Machine-learning estimates, not calculations

According to estimated r2SCAN+rVV10, HoTe (100) covered by Hf (10-10) has a work of separation (WoS) of 1.9 J m-2.

According to estimated r2SCAN+rVV10, P63/mmc Ti2AlN(0001) on P6/mmm ThNi2(0001) has a work of separation (WoS) of 5 J m-2.

According to estimated r2SCAN+rVV10, AgInS2 (110) covered by Ta3AlC2 (0001) (remark: this method failed a lab check: work of separation) has a work of separation (WoS) of 2.8 J m-2.

According to estimated r2SCAN+rVV10, rhombohedral LaAlO3 (01-12) covered by BaHI (001) has a work of separation (WoS) of 0.3 J m-2.